Formula & Theory & Remark & Young's modulus [GPa] \\
\hline
a-TiO2-HfO2-ZrO2 (31 mol% HfO2 and 22 mol% ZrO2, balance TiO2) & ML-r2SCAN+rVV10 & a learned potential made the glass & 135 \\
amorphous Zr45Ti44B11 oxide & ML-r2SCAN+rVV10 & a learned potential made the glass & 124 \\
a-Si0.53La0.39Al0.08O0.72N0.69 & ML-r2SCAN+rVV10 & a learned potential made the glass & 109 \\
a-GeO2-SiO2-HfO2-Bi2O3 (molar ratio 60.1:23.8:12.4:3.6) & ML-r2SCAN+rVV10 & a learned potential made the glass & 54 \\
amorphous Si54Ti24Nb22 oxide & ML-r2SCAN+rVV10 & a learned potential made the glass & 65 \\
amorphous Sn52Ga31In17 oxide & ML-r2SCAN+rVV10 & a learned potential made the glass & 126 \\
amorphous Si84Sr16 oxynitride with 25% N & ML-r2SCAN+rVV10 & a learned potential made the glass & 92 \\
amorphous Sr52Si48 oxynitride with 37% N & ML-r2SCAN+rVV10 & a learned potential made the glass & 79 \\